ML estimates (not first-principles results):

With ML-r²SCAN, we obtain for Ho3GaS6 [No. 36] a mean linear thermal expansion at 300 K of 10 ppm/K.
Calculations on Bi2MoPt3 [P3m1] with ML-r2SCAN, quasi-harmonic to first order yield a mean linear thermal expansion at 300 K by r2SCAN of 10 10⁻⁶/K.
With ML-r²SCAN, we obtain for Be4Cd2Sb6O21 [No. 152] a mean linear thermal expansion at 300 K of 5 ppm/K.
With ML-r²SCAN, we obtain for Y4Zr4NbCrN10 [No. 4] a mean linear thermal expansion at 300 K of 7 ppm/K.
Calculations on TaTi2B4 [No. 44] with ML-r²SCAN yield a mean linear thermal expansion at 300 K of 5 ppm/K.
With ML-r2SCAN, quasi-harmonic to first order, we obtain for WOsSi3 [No. 107] a mean linear thermal expansion at 300 K by r2SCAN of 6 10⁻⁶/K.
With ML-r2SCAN, quasi-harmonic to first order, we obtain for Y2Nb2Li [No. 71] a mean linear thermal expansion at 300 K by r2SCAN of 11 10⁻⁶/K.
Calculations on YPt4In4 [No. 194] with ML-r2SCAN, quasi-harmonic to first order yield a mean linear thermal expansion at 300 K by r2SCAN of 11 10⁻⁶/K.
Calculations on ZnW2O6 [No. 14] with ML-r2SCAN, quasi-harmonic to first order yield a mean linear thermal expansion at 300 K by r2SCAN of 5 10⁻⁶/K.
With ML-r2SCAN, quasi-harmonic to first order, we obtain for rock salt PbPo a mean linear thermal expansion at 300 K by r2SCAN of 24 10⁻⁶/K.
Calculations on Ba4Ga2O7 [P21/c] with ML-r2SCAN, quasi-harmonic to first order yield a mean linear thermal expansion at 300 K by r2SCAN of 13 10⁻⁶/K.
Calculations on MgSnAs2 [No. 122] with ML-r²SCAN yield a mean linear thermal expansion at 300 K of 5 ppm/K.
With ML-r2SCAN, quasi-harmonic to first order, we obtain for Ba12Mg3Co3Mo [No. 166] a mean linear thermal expansion at 300 K by r2SCAN of 19 10⁻⁶/K.
Calculations on Fe11IrPt12 [No. 2] with ML-r2SCAN, quasi-harmonic to first order yield a mean linear thermal expansion at 300 K by r2SCAN of 10 10⁻⁶/K.
Calculations on Ca2Mn4Co6As2P7 [No. 12] with ML-r2SCAN, quasi-harmonic to first order yield a mean linear thermal expansion at 300 K by r2SCAN of 13 10⁻⁶/K.
Calculations on FePd15Cu4 [No. 123] with ML-r2SCAN, quasi-harmonic to first order yield a mean linear thermal expansion at 300 K by r2SCAN of 13 10⁻⁶/K.
Calculations on WC [No. 109] with ML-r2SCAN, quasi-harmonic to first order yield a mean linear thermal expansion at 300 K by r2SCAN of 3 10⁻⁶/K.
Calculations on LiAl3 [No. 194] with ML-r2SCAN, quasi-harmonic to first order yield a mean linear thermal expansion at 300 K by r2SCAN of 20 10⁻⁶/K.
With ML-r2SCAN+rVV10, quasi-harmonic to first order, we obtain for K2Li13SbP4 [No. 99] a mean linear thermal expansion at 300 K by r2SCAN of 28 10⁻⁶/K.
With ML-r2SCAN, quasi-harmonic to first order, we obtain for NaTiAgWO5 [No. 14] a mean linear thermal expansion at 300 K by r2SCAN of 9 10⁻⁶/K.
Calculations on MgCoB4 [No. 65] with ML-r²SCAN yield a mean linear thermal expansion at 300 K of 8 ppm/K.
Calculations on TlSmW2O8 [No. 12] with ML-r2SCAN, quasi-harmonic to first order yield a mean linear thermal expansion at 300 K by r2SCAN of 9 10⁻⁶/K.
With ML-r2SCAN, quasi-harmonic to first order, we obtain for LaY12BC21 [P21/c] a mean linear thermal expansion at 300 K by r2SCAN of 7 10⁻⁶/K.
With ML-r2SCAN, quasi-harmonic to first order, we obtain for Hf4Rh2C [No. 227] a mean linear thermal expansion at 300 K by r2SCAN of 7 10⁻⁶/K.